According to ML-r2SCAN with HSE06 band edges, C_i in KBi(CO3)2 (C2/c) (growth conditions most conducive to defect formation) (remark: further charges may be stable) has a ΔHf (EF = E_VBM + Eg/2) of 3.75 eV.
According to ML-r2SCAN+rVV10, SrAg2SnS4 (I222) has a hole eff. mass of 0.42 m₀.